Estimates, from a fitted model

Columns: ML-estimated compression modulus [gigapascals]; ML-estimated enthalpy of formation [eV/atom]
Cu1.1Sr0.9SnO4: 136, -1.98
Cs4ICl3: 16.4, -2.18
Ca5P3O12.16F0.84H0.025: 95, -3.33
Al2AsSe: 41.0, -0.80
NCl4As4O6I: 16.1, -0.87
Mo3Sb6.4Te0.6: 113, -0.13
Eu0.92Pd0.08Au5: 107, -0.37
Lu6Co9.2Fe13.8: 127, -0.19
Ti3GaCN: 198, -1.19
YOs2B2: 214, -0.46
Pb3MnP2O9: 66, -2.06
EuCo2Sb2: 47.0, -0.53
Sc2WO6: 190, -3.18
Li2SeI6: 15.1, -0.58
Ce2Cu3Ge5: 90, -0.55
Cd2GaAgTe4: 40.2, -0.39
MgGaRh: 110, -0.61
Ba4N3: 34.5, -0.68
CoRh8: 259, 0.02
TaMn: 204, -0.17
Cr3B2: 270, -0.38
Mn2Si3O8: 153, -2.83
Sb2IF15: 13.1, -2.08
Al0.8Co6.32W0.704V0.176: 205, -0.09